Estimated by a model fitted to DFT

According to ML-r2SCAN+rVV10, P63/mmc Hf3Al3C5(0001) on P-6m2 WN(10-10) has an interfacial work of separation of 3.2 J m⁻².

At the ML-r2SCAN+rVV10 level, the orthorhombic nickel monoboride (010)/cubic silver(110) interface shows an interfacial work of separation of 2.5 J m⁻².

According to ML-r2SCAN+rVV10, the rhombohedral alumina(01-12)/tetragonal platinum(II) sulfide (112) interface has an interfacial work of separation of 1 J m⁻².

At the ML-r2SCAN+rVV10 level, the trigonal tantalum hemicarbide (10-10)/cubic lead selenide (110) interface (remark: this method failed a lab check: work of separation) shows an interfacial work of separation of 2.4 J m⁻².

According to ML-r2SCAN+rVV10, the orthorhombic YGe3(001)/rhombohedral gallium germanium telluride (0001) interface (remark: this method failed a lab check: work of separation) has an interfacial work of separation of 0.4 J m⁻².

According to ML-r2SCAN+rVV10, the tetragonal niobium phosphide (103)/tetragonal scandium vanadate (101) interface (remark: this method failed a lab check: work of separation) has an interfacial work of separation of 0.7 J m⁻².

According to ML-r2SCAN+rVV10, the rhombohedral yttrium iodide (0001)/cubic lead selenide (111) interface has an interfacial work of separation of 0.2 J m⁻².

At the ML-r2SCAN+rVV10 level, the monoclinic tantalum diarsenide (20-1)/hexagonal erbium(10-11) interface shows an interfacial work of separation of 3.4 J m⁻².

According to ML-r2SCAN+rVV10, the iridium(111)–tungsten disilicide (001) interface (remark: this method has passed no lab check, and failed one on pairs that react) has an interfacial work of separation of 4.7 J m⁻².

At the ML-r2SCAN+rVV10 level, the cubic MgCu2(111)/rhombohedral nickel(II) sulfide (10-11) interface shows an interfacial work of separation of 2.2 J m⁻².

At the ML-r2SCAN+rVV10 level, the cubic platinum(100)/hexagonal Ta2GaC(0001) interface shows an interfacial work of separation of 7 J m⁻².

At the ML-r2SCAN+rVV10 level, the tetragonal copper dialuminide (110)/tetragonal praseodymium oxybromide (001) interface (remark: this method failed a lab check: work of separation) shows an interfacial work of separation of 0.3 J m⁻².

At the ML-r2SCAN+rVV10 level, the orthorhombic Nb2B3(111)/trigonal magnesium bromide (0001) interface (remark: this method failed a lab check: work of separation) shows an interfacial work of separation of 0.4 J m⁻².

At the ML-r2SCAN+rVV10 level, I41/amd Sn(100) on Fd-3m MgAl2O4(111) (remark: this method failed a lab check: work of separation) shows an interfacial work of separation of 1.8 J m⁻².

According to ML-r2SCAN+rVV10, the rhombohedral germanium telluride (11-20)/rhombohedral GST124(0001) interface has an interfacial work of separation of 0.3 J m⁻².

At the ML-r2SCAN+rVV10 level, R-3m HgIn(10-14) on I4/mmm NbPd3(112) shows an interfacial work of separation of 2.4 J m⁻².

According to ML-r2SCAN+rVV10, the AgMg(110)–zirconium disilicide (001) interface (remark: this method has passed no lab check, and failed one on pairs that react) has an interfacial work of separation of 1.9 J m⁻².

At the ML-r2SCAN+rVV10 level, the cubic PaIr3(111)/cubic trinickel silicide (111) interface shows an interfacial work of separation of 4.1 J m⁻².

According to ML-r2SCAN+rVV10, the cubic Ca3SnO(110)/orthorhombic iron diphosphide (010) interface has an interfacial work of separation of 1.4 J m⁻².

According to ML-r2SCAN+rVV10, P63/mmc Pt2B(0001) on P-3m1 CaCd2As2(10-11) (remark: this method failed a lab check: work of separation) has an interfacial work of separation of 1.8 J m⁻².

At the ML-r2SCAN+rVV10 level, the hexagonal Sc5Ge3(10-11)/cubic NiMnSb(110) interface shows an interfacial work of separation of 2.2 J m⁻².

At the ML-r2SCAN+rVV10 level, the tetragonal thallium indium diselenide (100)/tetragonal barium tungstate (101) interface shows an interfacial work of separation of 0.2 J m⁻².

At the ML-r2SCAN+rVV10 level, the cubic strontium oxide (100)/cubic bismuth germanate (100) interface shows an interfacial work of separation of 0.6 J m⁻².

At the ML-r2SCAN+rVV10 level, the aluminum(111)–B-terminated titanium diboride (0001) interface (remark: this method has passed no lab check, and failed one on pairs that react) shows an interfacial work of separation of 3.4 J m⁻².